ML estimates for materials that may not exist:

| Crystal | Space group | System | Theory | Result |
|---|---|---|---|---|
| Ag5TlF8 | I-4 | - | ML-r2SCAN shifted to the HSE06 gap | refractive index at 589 nm (along c) 2.05 |
| R-3m SmSI(0001) on Cmcm TiSi2(001) | - | - | ML-r2SCAN+rVV10 | shortest distance across 3.26 Å |
| ordered Rb0.5Na0.5HoTe2 | P-1, No. 2 | - | ML-r2SCAN+rVV10 and r2SCAN | hole polaron binding 32 meV |
| CuZn(110) deposited on Sc2Si2O7(110) | - | - | ML-r2SCAN+rVV10 | spacing 2.25 Å |
| MnSe2O8 | P-1 | - | ML-r2SCAN+U+rVV10 | minimum lattice thermal conductivity 0.759 W/(m K) |
| gold tantalum carbide (AuTa5C4) | R-3m, No. 166 | - | ML-DFT-r2SCAN | interband ε2 (1.5 eV) 33.0 |
| calcium aluminum fluoride (CaAl2F8) | P21/m, No. 11 | - | ML-r2SCAN shifted to the HSE06 gap+SOC | refractive index at long wavelengths 1.400 |
| zinc palladium oxide (ZnPd3O7) | R-3, No. 148 | (10-14) slab, from the bulk band edges | ML-DFT-HSE06 | electron affinity 5.70 eV |
| NiIrCo4 | P2/m | - | ML-r2SCAN+rVV10 | states at the Fermi level 0.88 per eV per atom |
| Rb3Zn4GaPd9 | P63/mmc | - | ML-DFT-r2SCAN | net moment 0.000 μB/atom |
| TlSc(AsO4)2 | C2/m, No. 12 | - | ML-DFT-HSE06 | estimated band gap with spin-orbit coupling 3.46 eV |
| barium tin oxide (BaSn2O5) | Pbam, No. 55 | evaluated at temperature T = 300 K | ML-r2SCAN+U | lattice thermal conductivity in 100 nm grains 4.4 W/(m K) |